orthorhombic Hf6CdAs4P2 (Pmm2) by ML-DFT-r2SCAN → percentage of solar radiation absorbed by an opaque slab 48.0 %
SrCa3Ce2Si12 (I-4m2) by ML-DFT-r2SCAN → percentage of solar radiation absorbed by an opaque slab 43.0 %
cubic TaOs12 (Im-3) by ML-DFT-r2SCAN → percentage of solar radiation absorbed by an opaque slab 32.9 %
tetragonal SrSb2P2 (I4/mmm) by ML-DFT-r2SCAN → percentage of solar radiation absorbed by an opaque slab 44.5 %
trigonal HfMnAs2 (P-3m1) by ML-DFT-r2SCAN → percentage of solar radiation absorbed by an opaque slab 49.4 %
tetragonal LaY5Cu4 (P4/mmm) by ML-DFT-r2SCAN → percentage of solar radiation absorbed by an opaque slab 37.6 %
Pd8InSe2 (C2/m) by ML-DFT-r2SCAN → percentage of solar radiation absorbed by an opaque slab 39.5 %
orthorhombic La2AgAl (Pmm2) by ML-DFT-r2SCAN → percentage of solar radiation absorbed by an opaque slab 37.8 %